Values estimated by a neural network:

compound	functional	remark	electron barrier height [eV]
Pm-3m BaMoO3(110) on P-3m1 SnSe2(0001)	ML-r²SCAN+rVV10 with HSE06 band edges	this method failed a lab check	0.09